Predictions of a model fitted to DFT for known or invented materials (not simulated directly)

Q: What does ML-r2SCAN+rVV10 give for LuSeBr in Pmmn (at 300 K)?
A: The anharmonic phonon linewidth as a percentage of phonon frequency (weighted by heat capacity) is 1.40.

Task: estimate the ML-r2SCAN result for the Ta-Fe-Co-Ga compound TaFe2Co6Ga3 in P4/mmm.
Answer: reflectance at 450 nm 53.9 %

Q: What does ML-r2SCAN+rVV10 shifted to the HSE06 gap give for Mg2CdTe3 in Pnnm?
A: The birefringence (λ = 589 nm) is 0.037.

Task: estimate the ML-rev-vdW-DF2 result for Bi2TeAs4Se8 in P2/c.
Answer: total magnetic moment per atom 0.000 Bohr magnetons per atom